Surrogate-model predictions

At the ML-estimated r2SCAN+rVV10 level, VB₂(10-11) with a Zr₅Al₃C(0001) overlayer shows a work per unit area to separate the interface into two free surfaces of 4 J/m^2.
According to ML-estimated r2SCAN+rVV10, RuAl(110)/YB-terminated YB₂(11−21) (remark: this method has passed no lab check, and failed one on pairs that react) has a reversible work per unit area to separate the interface into two free surfaces of 3.85 J/m^2.